Surrogate-model predictions

According to ML-hybrid DFT (HSE06), a defect pair of an Al-for-La substitution and a P-for-O substitution in A-lanthanum sesquioxide (remark: shallow levels aren't counted) has a (+/-) charge transition level above the VBM of 2.81 eV.
According to ML-predicted hybrid DFT (HSE06), a defect pair of a Cl-for-O substitution and a Si-for-O substitution in B4 zinc monoxide has an E$_b$ (neutral defects, energy released on pairing) of 0.17 eV.
At the ML-estimated hybrid DFT (HSE06) level, a defect pair of a Cd-for-In substitution and a Ga-for-In substitution in zinc-blende indium monophosphide shows an E$_b$ (E$_F$ at the VBM, energy released on pairing) of 0.01 eV.
According to ML-hybrid DFT (HSE06), a defect pair of an Al-for-Si substitution and an interstitial K atom in 4H-carborundum has an E$_b$ ((Al$_{\mathrm{Si}}$–K$_{\mathrm{i}}$)$^{0}$ formed from Al$_{\mathrm{Si}}^{-}$ + K$_{\mathrm{i}}^{+}$, energy released on pairing) of 0.66 eV.
According to surrogate hybrid DFT (HSE06), a defect pair of a Cu-for-Hf substitution and an I-for-O substitution in HfZrO$_4$ (hafnium zirconate) (Pc) (an ordered alloy) (remark: shallow levels aren't counted) has a (2+/0) charge transition level above the VBM of 1.44 eV.
At the ML-predicted hybrid DFT (HSE06) level, C on N's site next to In on B's site in h-BN (P63/mmc) (remark: shallow levels aren't counted) shows a (+/0) charge transition level above the VBM of 0.99 eV.
According to ML-estimated hybrid DFT (HSE06), a defect pair of an interstitial H atom and an interstitial Li atom in wurtzite aluminium nitride (P6$_3$mc) has an E$_b$ ((H$_{\mathrm{i}}$–Li$_{\mathrm{i}}$)$^{2+}$ formed from H$_{\mathrm{i}}^{+}$ + Li$_{\mathrm{i}}^{+}$, energy released on pairing) of -0.31 eV.
At the estimated hybrid DFT (HSE06) level, Fe on Si's site next to interstitial H in α-quartz SiO2 (P3221) shows an E$_b$ (neutral defects, energy released on pairing) of 5.09 eV.
According to ML-estimated hybrid DFT (HSE06), a defect pair of a Ge-for-Si substitution and a Mo-for-Zr substitution in zircon-type ZrSiO$_4$ has an E$_b$ (E$_F$ at the VBM, energy released on pairing) of -0.04 eV.
According to ML-hybrid DFT (HSE06), a defect pair of a Sn-for-Ga substitution and a Ti-for-Ga substitution in gallium(III) antimonide-I has an E$_b$ (neutral defects, energy released on pairing) of -0.2 eV.
At the ML-predicted hybrid DFT (HSE06) level, a defect pair of a N-for-O substitution and a S-for-O substitution in α-quartz germanium(IV) oxide (P3$_1$21) (remark: shallow levels aren't counted) shows a (2+/+) charge transition level below the CBM of 4.15 eV.
According to surrogate hybrid DFT (HSE06), vanadium migration by the interstitial mechanism in HfO2 (P21/c) (monoclinic, charge +5) has a migration barrier of 2.2 eV.
At the ML-predicted hybrid DFT (HSE06) level, Lu on Ga's site next to interstitial O in beta-Ga2O3 (C2/m) (remark: shallow levels aren't counted) shows a (2+/+) charge transition level above the VBM of 0.58 eV.
At the surrogate hybrid DFT (HSE06) level, F on As's site next to a vacancy of Ga in zinc-blende GaAs (F-43m) shows an E$_b$ ((F$_{\mathrm{As}}$–V$_{\mathrm{Ga}}$)$^{0}$ formed from F$_{\mathrm{As}}^{2+}$ + V$_{\mathrm{Ga}}^{2-}$, energy released on pairing) of 2.52 eV.
According to surrogate DFT (r2SCAN), Cu$_{\mathrm{i}}$ diffusion in rutile titanium(IV) oxide (triply positive) has a migration barrier of 0.41 eV.
At the ML-estimated DFT (r2SCAN) level, vacancy-assisted diffusion of substitutional Ti on Cd sites in zinc-blende cadmium(II) telluride (net charge 0) shows a migration barrier of 1.38 eV.
At the ML-estimated hybrid DFT (HSE06) level, a defect pair of an interstitial O atom and an interstitial vanadium atom in diamond cubic elemental silicon (Fd-3m) (remark: shallow levels aren't counted) shows a (+/0) charge transition level above the VBM of 1.1 eV.
According to ML-estimated hybrid DFT (HSE06), a defect pair of a C-for-O substitution and an interstitial N atom in cubic diindium trioxide (remark: shallow levels aren't counted) has a (5+/3+) charge transition level above the VBM of 1.48 eV.
At the ML-predicted hybrid DFT (HSE06) level, a defect pair of a Mg-for-Al substitution and a Sn-for-Al substitution in α-aluminum(III) oxide shows an E$_b$ ((Mg$_{\mathrm{Al}}$–Sn$_{\mathrm{Al}}$)$^{0}$ formed from Mg$_{\mathrm{Al}}^{-}$ + Sn$_{\mathrm{Al}}^{+}$, energy released on pairing) of 0.57 eV.
According to estimated hybrid DFT (HSE06), a defect pair of a Si-for-Ga substitution and a Zr-for-Ga substitution in wurtzite gallium mononitride (P6$_3$mc) has an E$_b$ (neutral defects, energy released on pairing) of -0.38 eV.
According to ML-predicted hybrid DFT (HSE06), a defect pair of O on the N site and a S-for-O substitution in Si$_2$N$_2$O (disilicon dinitride oxide) (Cmc2$_1$) (remark: shallow levels aren't counted) has a (-/3-) charge transition level above the VBM of 6.16 eV.
According to surrogate hybrid DFT (HSE06), a defect pair of a S-for-Te substitution and a vacancy on the Te sublattice in ZnTe (zinc telluride) (F-43m) has an E$_b$ ((S$_{\mathrm{Te}}$–V$_{\mathrm{Te}}$)$^{0}$ formed from S$_{\mathrm{Te}}^{0}$ + V$_{\mathrm{Te}}^{0}$, energy released on pairing) of 0.24 eV.
According to ML-estimated hybrid DFT (HSE06), Mg on Ti's site next to Y on Sr's site in tetragonal SrTiO3 (I4/mcm) (remark: shallow levels aren't counted) has a (+/-) charge transition level above the VBM of 0.72 eV.
At the ML-hybrid DFT (HSE06) level, a defect pair of a Ca-for-In substitution and a Na-for-Ga substitution in InGaZnO$_4$ (indium gallium zinc oxide) (P2/m) (an ordered alloy) shows an E$_b$ ((Ca$_{\mathrm{In}}$–Na$_{\mathrm{Ga}}$)$^{0}$ formed from Ca$_{\mathrm{In}}^{0}$ + Na$_{\mathrm{Ga}}^{0}$, energy released on pairing) of 0.6 eV.